Rough figures, taken from calculations and perturbed at random.

Modelling tetragonal NiSi3P4(101) on hexagonal MnTe(10-12) with approximate r2SCAN+rVV10, one finds that the work of separation W_sep is 1.17 J/m².
At the approximate r2SCAN+rVV10 level, the work of separation W_sep for cubic LaMg(100) on tetragonal MgF2(110) (remark: this method failed a lab check: work of separation) is about 0.83 J/m².
When P63/mmc La(0001) on Cmcm CrB(111) is treated with approximate r2SCAN+rVV10, the work of separation W_sep is 3.35 J/m².
The work of separation W_sep that approximate r2SCAN+rVV10 assigns to monoclinic As2Te3(100) on orthorhombic Ca2Al2O5(110) is 0.49 J/m².
If you need the work of separation W_sep for tetragonal NbP(001) on cubic PaAs(100), approximate r2SCAN+rVV10 gives 3.5 J/m².
Method: approximate r2SCAN+rVV10; property: work of separation W_sep; structure: cubic ScSe(100) on cubic Li(100); value: 0.9 J/m².
Q: What is the approximate r2SCAN+rVV10 work of separation W_sep for cubic CoSi2(110) on TaN(10-11) (P-62m)? A: 3.2 J/m².
Question: For monoclinic Ca3WO6(10-1) on cubic MgAl2O4(110), what is the work of separation W_sep in approximate r2SCAN+rVV10? Answer: about 2.74 J/m².
The approximate r2SCAN+rVV10 result for the work of separation W_sep of tetragonal MnO2(100) on cubic Ge(100) is about 1.8 J/m².
Applied to Fm-3m MnO(100) on I-42d AgAlSe2(101), approximate r2SCAN+rVV10 gives the work of separation W_sep as about 1.13 J/m².
